# Estimates from a network trained on simulations for possibly hypothetical materials (not simulated directly)

[ML-r2SCAN with HSE06 band edges] ordered CdSe0.25S0.75 in R3m, sulfur antisite on the selenium site, in the growth that favours it most (remark: further charges may be stable): midgap formation energy = -0.12 eV
[an ML model of the bands' velocities (r2SCAN, with PBEsol's spin-orbit correction)] Sn4Sr in Cmcm: ħω_p (r²SCAN) = 5.16 eV
[ML-HSE06] Hg2S3TeZn2 in C2, (1 0 1) slab, from the bulk band edges: valence band maximum below the vacuum level = 6.06 eV
[ML-r²SCAN] HfInNTi in P-3m1: incompressibility = 151 GPa
[ML-r²SCAN] amorphous Ge53Ta41Ba6 oxide (remark: a learned potential made the glass): dielectric constant κ (static) = 11.1
[ML-r²SCAN] Hf3Si on an a-HfSiO4 substrate, with 7 interfacial O atoms per nm² (remark: a learned potential made the glass): unrelaxed work of separation = 2.18 J m⁻²
[ML-r²SCAN] Sn in I41/amd, dilute Al solute: E_sol relative to the pure solute element = 0.38 eV
[ML-r2SCAN, from the Fermi surface] Pt3Au4Zn in Immm: ⟨ω_p⟩ = 5.77 eV